Q: What does ML-r²SCAN+rVV10 with HSE06 band edges give for Sc(0001) bonded to ThO2(111) (fluorite structure)?
A: The electron Schottky barrier is 1.27 eV.